Rough figures, taken from calculations and perturbed at random

cubic GaAs, complex of Ga replacing an As atom and Mg substituting for Ga by approximate HSE06 -> binding energy of the neutral pair 0.82 eV
monoclinic HfO2, Sc on Hf's site next to Si on Hf's site by approximate HSE06 -> E_B (neutral) 1.08 eV
diamond, first-neighbour pair formed by the Sn-on-C substitution and S on the C sublattice by approximate HSE06 (remark: S_C–Sn_C(0) has rearranged away from the named sites; the host may rearrange around S_C–Sn_C(0); S_C–Sn_C(0) may not be converged) -> binding energy (positive if they attract) (between neutral defects) -0.1 eV
bixbyite In2O3, Ga on In's site next to Sn on In's site by approximate HSE06 -> binding energy (positive if they attract) (Fermi level at the conduction band's bottom) 0.17 eV
4H-SiC [P63mc], O on C's site next to a vacancy of C by approximate HSE06 -> binding energy associated with O_C(+2) + v_C(+2) → O_C–v_C(+4) -1.21 eV
monoclinic ZrO2, aluminum substituting for zirconium next to scandium in place of one zirconium atom by approximate HSE06 (remark: the host may rearrange around Al_Zr–Sc_Zr(0)) -> binding energy (positive if they attract) (Al_Zr(0) + Sc_Zr(0) → Al_Zr–Sc_Zr(0)) 1.51 eV
bulk 2H-WSe2, Cl on the Se sublattice and an extra H atom between lattice sites on neighbouring sites by approximate HSE06 -> charge-conserving binding energy for Cl_Se(+1) + H_i(0) → Cl_Se–H_i(+1) -0.01 eV
InGaZnO4 [P2/m], first-neighbour pair formed by an extra O atom between lattice sites and a single O interstitial, an ordered alloy by approximate HSE06 -> binding energy, neutral complex from neutral partners -0.94 eV
bulk hexagonal BN, 1NN complex of Mg at a site normally held by B with a single B vacancy by approximate HSE06 (remark: Mg_B–v_B(+1) can rearrange into a lower defect; Mg_B–v_B can rearrange into a lower defect; v_B can rearrange into a lower defect) -> binding energy (positive if they attract) (Mg_B(+1) + v_B(0) → Mg_B–v_B(+1)) 3.08 eV
wurtzite GaN, Li substituting for Ga and one Mn atom in place of a host Ga atom side by side by approximate HSE06 -> complex binding energy, Li_Ga(-2) + Mn_Ga(-1) → Li_Ga–Mn_Ga(-3) -1.25 eV
α-Al2O3, single Al vacancy and Hf substituting for Al on neighbouring sites by approximate HSE06 (remark: v_Al can rearrange into a lower defect) -> charge-conserving binding energy for Hf_Al(+1) + v_Al(-1) → Hf_Al–v_Al(0) 1.8 eV
α-quartz SiO2, Al on Si's site next to S on O's site by approximate HSE06 -> binding energy (positive if they attract) (between neutral defects) 1.86 eV
wurtzite AlN, carbon substituting for nitrogen next to scandium in place of one aluminum atom by approximate HSE06 (remark: C_N–Sc_Al(+4) may not be converged; C_N(+5) may not be converged) -> binding energy (positive if they attract) (Fermi level at the valence band's top) 0.61 eV
diamond cubic Si [Fd-3m], nearest-neighbour configuration of substitutional In on the Si site and an interstitial Si atom by approximate HSE06 -> charge-neutral pair binding energy 1.57 eV
HfZrO4 [Pc], C on the O sublattice and the N_O substitutional defect on neighbouring sites, an ordered alloy by approximate HSE06 (remark: a level of C_O–N_O may be missing) -> binding energy (positive if they attract) (between neutral defects) 3.21 eV
β-Ga2O3, Si on Ga's site next to a vacancy of Ga by approximate HSE06 (remark: Si_Ga–v_Ga(+2) can rearrange into a lower defect; the host may rearrange around Si_Ga–v_Ga(+2); Si_Ga–v_Ga can rearrange into a lower defect; v_Ga(+1) can rearrange into a lower defect; the host may rearrange around v_Ga(+1); v_Ga can rearrange into a lower defect) -> pair binding energy (Si_Ga(+1) + v_Ga(+1) → Si_Ga–v_Ga(+2)) -0.32 eV
HfSiO4 [I41/amd], Al on Si's site next to Ti on Hf's site by approximate HSE06 -> binding energy of the pair in charge state -3 -0.74 eV
rutile GeO2, N_O-V_O complex by approximate HSE06 -> binding energy of the +1 complex 1.45 eV
periclase (MgO), complex of aluminum replacing a magnesium atom and a Ti_Mg substitution by approximate HSE06 -> charge-conserving binding energy for Al_Mg(+1) + Ti_Mg(+1) → Al_Mg–Ti_Mg(+2) -0.08 eV
A-type La2O3, nearest-neighbor pair of an extra, interstitial H atom and Sr at a La site by approximate HSE06 -> binding energy (positive if they attract) (Sr_La(-1) + H_i(+1) → Sr_La–H_i(0)) 0.21 eV
CuAu-I ordered InGaAs2 [P-4m2], substitutional C on the As site and the Sn-on-In substitution side by side, an ordered alloy by approximate HSE06 -> binding energy (Fermi level at mid-gap) 0.38 eV
zinc-blende ZnS, nearest-neighbor pair of a vacancy on the Zn site and substitutional Ag on the Zn sublattice by approximate HSE06 (remark: the host may rearrange around Ag_Zn–v_Zn(0); Ag_Zn–v_Zn can rearrange into a lower defect) -> pair binding energy at total charge 0 0.63 eV
bulk 2H-MoS2, H_i defect with Ta at a site normally held by Mo as its nearest neighbour by approximate HSE06 -> neutral binding energy 0.96 eV